{"formula": "Ba2ZnF6", "sg": "No. 136", "xc": "ML-r²SCAN+U", "remark": "without LO-TO splitting", "top zone-centre optical mode [cm-1]": 463}
{"formula": "ZnMgS (93.75% Zn)/HgZnS (12.5% Hg) interface, (110) orientation, at the in-plane lattice constant of GaAs", "xc": "ML-HSE06 + SOC", "remark": "this method failed a lab check", "conduction band offset ΔE_c (positive if lower in Zn0.9375Mg0.0625S) [eV]": -0.34}
{"formula": "GdIrSi3", "sg": "I4mm", "case": "(001) surface", "xc": "an ML model of the study of adsorption in HSE06 (starting from r²SCAN's structures)", "sulfur adsorption energy calculated with the HSE06 hybrid functional [eV]": -2.23}
{"formula": "Ga35VO36", "sg": "No. 156", "xc": "ML-r2SCAN", "estimated E_gap [eV]": 0.75}
{"formula": "Si(110) covered by ErGa3", "xc": "ML-r2SCAN", "γ_int [J m-2]": 0.70}
{"formula": "Bi3Ga5O12", "sg": "Ia-3d", "case": "I on O's site", "xc": "ML-HSE06", "remark": "further charges may be stable", "E(0/1+) - E_VBM [eV]": 3.36}
{"formula": "MgTiS3", "sg": "No. 148", "case": "native titanium interstitial", "xc": "ML-HSE06", "remark": "further charges may be stable", "E(0/1+) - E_VBM [eV]": 1.77}
{"formula": "AlGaN2(0001) covered by YGe", "xc": "ML-r2SCAN", "γ_int [J m-2]": 0.97}
{"formula": "Cr", "sg": "Im-3m", "case": "dilute Si solute", "xc": "ML-r2SCAN", "enthalpy of dissolution of the solute from its elemental form [eV]": -0.51}
{"formula": "SrCaMn2Sb2H2", "sg": "No. 51", "case": "(112) surface", "xc": "ML-r2SCAN", "ionization potential [eV]": 4.09}
{"formula": "SiGe(110) covered by Co2Ge", "xc": "ML-r2SCAN", "γ_int [J m-2]": 0.69}
{"formula": "Mg4P6N12Se", "sg": "I-43m", "xc": "ML-r2SCAN", "electronic contribution to the dielectric constant": 3.75}